Neural-network predictions for materials that may not exist (not calculations)

With ML-r2SCAN, we obtain for trigonal cobalt palladium telluride Co₂PdTe (space group P3̄m1) an E_f of -0.02 eV atom⁻¹.